Estimates, from a fitted model

Columns: ML-estimated Debye temperature [K]; ML-estimated atomic volume [Å³]; ML-estimated thermal conductivity [W m⁻¹ K⁻¹]
GeZn, 308 18.66 28.5
HfRuSi, 385 15.53 16.6
NbGePt2, 171 15.57 6.9
SrCaCr₃As₂O₂, 327 16.18 3.20
Ta₀.₇₇PFe₁.₂₃, 446 12.42 7.3
Cr0.9Fe0.1, 571 12.03 13.4
Pr5Ir3O2, 209 20.7 4.19
Yb₀.₉₅Eu₀.₀₅, 116 41.4 1.32